A fitted model's guesses for known or invented materials (not simulated directly)

With ML-r2SCAN+rVV10 with HSE06 band edges, we obtain for the CaI₂(0001) [P-3m1]/AgInSe₂(101) [I-42d] heterointerface a valence band offset (CaI₂ relative to AgInSe₂) of -1.10 eV. With ML-r2SCAN+rVV10 with HSE06 band edges, we obtain for the As₂Te₃(001) [C2/m]/AgAlS₂(101) [I-42d] heterointerface a valence band offset (As₂Te₃ relative to AgAlS₂) of 1.14 eV. With ML-r2SCAN+rVV10 with HSE06 band edges, we obtain for the HfS₂(0001) [P-3m1]/GaSe(0001) [P6₃/mmc] heterointerface, lattice match 2 a valence band offset (HfS₂ relative to GaSe) of -1.31 eV. Calculations on the Sb₂TeSe₂(0001) [R3m]/Ag₂BaSnSe₄(010) [I222] heterointerface, lattice match 2 with ML-r2SCAN+rVV10 with HSE06 band edges yield a valence band offset (Sb₂TeSe₂ relative to Ag₂BaSnSe₄) of -0.13 eV. With ML-r2SCAN+rVV10 with HSE06 band edges, we obtain for Pnma CaTiO3(010) on P63/mmc AgAlO2(10-10) a valence band offset (CaTiO₃ relative to AgAlO₂) of -0.53 eV. Calculations on the AgBr(100) [Fm-3m]/BaAu₂P₄(001) [Fddd] heterointerface with ML-r2SCAN+rVV10 with HSE06 band edges yield a valence band offset (AgBr relative to BaAu₂P₄) of -0.69 eV. Calculations on R-3 Y6WO12(01-12) on P43212 Cu2S(101), fit 2 with ML-r2SCAN+rVV10 with HSE06 band edges yield a valence band offset (Y₆WO₁₂ relative to Cu₂S) of -2.09 eV. Calculations on the SiC₂N₄(100) [Pn-3m]/HfS₂(0001) [P-3m1] heterointerface with ML-r2SCAN+rVV10 with HSE06 band edges yield a valence band offset (SiC₂N₄ relative to HfS₂) of -1.01 eV. Calculations on the Ga₂O₃(0001) [R-3c]/MgB₉N(10-11) [R-3m] heterointerface with ML-r2SCAN+rVV10 with HSE06 band edges yield a valence band offset (Ga₂O₃ relative to MgB₉N) of -3.16 eV. Calculations on the La₃TaO₇(110) [Cmcm]/InSiTe₃(0001) [P-31m] heterointerface with ML-r2SCAN+rVV10 with HSE06 band edges yield a valence band offset (La₃TaO₇ relative to InSiTe₃) of -0.76 eV. With ML-r2SCAN+rVV10 with HSE06 band edges, we obtain for P63mc CdS(10-10) on P63/mmc WS2(0001) a valence band offset (CdS relative to WS₂) of -0.93 eV. With ML-r2SCAN+rVV10 with HSE06 band edges, we obtain for the KBr(100) [Fm-3m]/Ga₂O₃(0001) [R-3c] heterointerface a valence band offset (KBr relative to Ga₂O₃) of 0.24 eV. Calculations on the Si₂N₂O(110) [Cmc2₁]/Cu₂HgSiTe₄(103) [I-42m] heterointerface with ML-r2SCAN+rVV10 with HSE06 band edges yield a valence band offset (Si₂N₂O relative to Cu₂HgSiTe₄) of -2.27 eV. With ML-r2SCAN+rVV10 with HSE06 band edges, we obtain for the Cu₃NbS₄(100) [P-43m]/LaAlO₃(110) [Pm-3m] heterointerface a valence band offset (Cu₃NbS₄ relative to LaAlO₃) of 1.73 eV. Calculations on the SrO(100) [Fm-3m]/GaAs(110) [F-43m] heterointerface with ML-r2SCAN+rVV10 with HSE06 band edges yield a valence band offset (SrO relative to GaAs) of -1.39 eV. Calculations on the SrN₂O₆(100) [Pa-3]/Mg₂V₂O₇(001) [P-1] heterointerface with ML-r2SCAN+rVV10 with HSE06 band edges yield a valence band offset (SrN₂O₆ relative to Mg₂V₂O₇) of -0.71 eV. Calculations on the BaF₂(111) [Fm-3m]/PbTe(100) [Fm-3m] heterointerface, lattice match 2 with ML-r2SCAN+rVV10 with HSE06 band edges yield a valence band offset (BaF₂ relative to PbTe) of -4.90 eV. With ML-r2SCAN+rVV10 with HSE06 band edges, we obtain for the Cu₃VS₄(110) [P-43m]/MgCN₂(11-20) [R-3m] heterointerface, lattice match 3 a valence band offset (Cu₃VS₄ relative to MgCN₂) of 1.19 eV. Calculations on the Ba₄As₂O(101) [I4/mmm]/Bi₂O₂Se(112) [I4/mmm] heterointerface with ML-r2SCAN+rVV10 with HSE06 band edges yield a valence band offset (Ba₄As₂O relative to Bi₂O₂Se) of 1.05 eV. With ML-r2SCAN+rVV10 with HSE06 band edges, we obtain for I222 Ag2BaSnSe4(010) on P42/mnm TiO2(100) a valence band offset (Ag₂BaSnSe₄ relative to TiO₂) of 2.85 eV. With ML-r2SCAN+rVV10 with HSE06 band edges, we obtain for Fm-3m KCl(100) on P4bm Ba2TiSi2O8(100) a valence band offset (KCl relative to Ba₂TiSi₂O₈) of 0.16 eV. Calculations on the TiS₂(0001) [P-3m1]/Al₂O₃(0001) [R-3c] heterointerface, lattice match 2 with ML-r2SCAN+rVV10 with HSE06 band edges yield a valence band offset (TiS₂ relative to Al₂O₃) of 1.17 eV. Calculations on the ZnO(11-20) [P6₃mc]/YTaO₄(001) [P2/c] heterointerface with ML-r2SCAN+rVV10 with HSE06 band edges yield a valence band offset (ZnO relative to YTaO₄) of 0.59 eV. Calculations on the LiB₃O₅(100) [Pna2₁]/LiF(100) [Fm-3m] heterointerface with ML-r2SCAN+rVV10 with HSE06 band edges yield a valence band offset (LiB₃O₅ relative to LiF) of 1.05 eV. Calculations on the TbN(100) [Fm-3m]/SrN₆(011) [Fddd] heterointerface with ML-r2SCAN+rVV10 with HSE06 band edges (remark: 4f levels left out) yield a valence band offset (TbN relative to SrN₆) of 3.21 eV. Calculations on the PdSe(001) [P4₂/mbc]/MgSc₂S₄(100) [Fd-3m] heterointerface with ML-r2SCAN+rVV10 with HSE06 band edges yield a valence band offset (PdSe relative to MgSc₂S₄) of 1.21 eV. With ML-r2SCAN+rVV10 with HSE06 band edges, we obtain for R-3c Fe2O3(0001) on Fm-3m Mg2Si(111) a valence band offset (Fe₂O₃ relative to Mg₂Si) of -2.43 eV. With ML-r2SCAN+rVV10 with HSE06 band edges, we obtain for Pnma ThSe2(101) on Fm-3m NaBr(100) a valence band offset (ThSe₂ relative to NaBr) of 1.69 eV. Calculations on the Li₃P(0001) [P6₃/mmc]/Ca₂ZnN₂(001) [I4/mmm] heterointerface, lattice match 2 with ML-r2SCAN+rVV10 with HSE06 band edges yield a valence band offset (Li₃P relative to Ca₂ZnN₂) of 0.07 eV. With ML-r2SCAN+rVV10 with HSE06 band edges, we obtain for the PtS(110) [P4₂/mmc]/Si₃Ge(112) [P-4m2] [diamond structure (110)] heterointerface a valence band offset (PtS relative to Si₃Ge) of -0.52 eV. Calculations on the BaO(100) [Fm-3m]/PbTe(100) [Fm-3m] heterointerface with ML-r2SCAN+rVV10 with HSE06 band edges yield a valence band offset (BaO relative to PbTe) of -1.16 eV. Calculations on Pnma Sb2Se3(100) on P42/nmc ZrO2(101) with ML-r2SCAN+rVV10 with HSE06 band edges yield a valence band offset (Sb₂Se₃ relative to ZrO₂) of 2.51 eV.